* hexagonal Au2AgZn2VSr5 (P-62m): ML-DFT-r2SCAN atomization energy per atom 2.7 eV atom⁻¹
* KRbCa2F6 (P-1): ML-r2SCAN+rVV10 atomization energy per atom 4.9 eV atom⁻¹
* hexagonal SnFe4Y (P6/mmm): ML-DFT-r2SCAN atomization energy per atom 4.4 eV atom⁻¹
* triclinic Nb7Ca8NF56 (P-1): ML-r2SCAN+rVV10 atomization energy per atom 5.1 eV atom⁻¹
* triclinic C14H13BClF2N3O (P-1): ML-r2SCAN+rVV10 atomization energy per atom 5.1 eV atom⁻¹
* triclinic Hf7AgSrO16 (P1): ML-DFT-r2SCAN atomization energy per atom 7.2 eV atom⁻¹
* tetragonal Zn2Sn (I4/mmm): ML-DFT-r2SCAN atomization energy per atom 1.9 eV atom⁻¹
* Ge2CaO5 (Cmcm): ML-DFT-r2SCAN atomization energy per atom 5.2 eV atom⁻¹
* cubic GaNbRh2 (Fm-3m): ML-DFT-r2SCAN atomization energy per atom 5.6 eV atom⁻¹
* Sr8Ti11Nb6C4O26 (Cmmm): ML-DFT-r2SCAN atomization energy per atom 6.5 eV atom⁻¹
* cubic InZrAg2 (Fm-3m): ML-DFT-r2SCAN atomization energy per atom 3.6 eV atom⁻¹
* Ca2AgGe2 (P4/mbm): ML-r2SCAN+rVV10 atomization energy per atom 3.7 eV atom⁻¹
* tetragonal Nd3Eu9Co4Sb2Pt6 (P4/mmm): ML-DFT-r2SCAN atomization energy per atom 4.6 eV atom⁻¹
* rhombohedral Ti4MgC3P2 (R-3m): ML-DFT-r2SCAN atomization energy per atom 5.9 eV atom⁻¹
* tetragonal Mg5Cu2Pt (P4/mmm): ML-DFT-r2SCAN atomization energy per atom 3.0 eV atom⁻¹
* tetragonal Y4Ge2N (I4/mmm): ML-DFT-r2SCAN atomization energy per atom 5.3 eV atom⁻¹
* orthorhombic Ti8Ca3 (Immm): ML-DFT-r2SCAN atomization energy per atom 3.8 eV atom⁻¹
* orthorhombic Sn2Sc4NF (Pmn21): ML-DFT-r2SCAN atomization energy per atom 5.1 eV atom⁻¹
* tetragonal In2Cr (I4/mmm): ML-DFT-r2SCAN atomization energy per atom 2.7 eV atom⁻¹
* Mg6Sc2Al4O15 (Cc): ML-DFT-r2SCAN atomization energy per atom 6.0 eV atom⁻¹
* Ge3PbP (P4/nmm): ML-DFT-r2SCAN atomization energy per atom 3.5 eV atom⁻¹
* hexagonal Fe4Cr6Nb5C10 (P63/mmc): ML-DFT-r2SCAN atomization energy per atom 6.1 eV atom⁻¹
* La4NiRh6As6 (I-4m2): ML-DFT-r2SCAN atomization energy per atom 5.2 eV atom⁻¹
* monoclinic Pt2Sb6Pd (C2/m): ML-DFT-r2SCAN atomization energy per atom 3.8 eV atom⁻¹
* tetragonal Ni23Tm2B8 (P-4b2): ML-DFT-r2SCAN atomization energy per atom 5.4 eV atom⁻¹
* Nb2Pt2Os (Cmmm): ML-DFT-r2SCAN atomization energy per atom 7.0 eV atom⁻¹
* hexagonal Pr2Y6SnGe12Ru3 (P-6m2): ML-DFT-r2SCAN atomization energy per atom 5.0 eV atom⁻¹
* monoclinic Ag3Na9B4O12 (Cm): ML-DFT-r2SCAN atomization energy per atom 4.6 eV atom⁻¹
* CsHRh (Amm2): ML-r2SCAN+rVV10 atomization energy per atom 3.1 eV atom⁻¹
* orthorhombic YCa3Ge24 (Cmmm): ML-DFT-r2SCAN atomization energy per atom 3.8 eV atom⁻¹
* orthorhombic Sc2Fe5Cu10Si3Ni (Amm2): ML-DFT-r2SCAN atomization energy per atom 4.5 eV atom⁻¹
* tetragonal NiBaSi3 (I4mm): ML-DFT-r2SCAN atomization energy per atom 4.5 eV atom⁻¹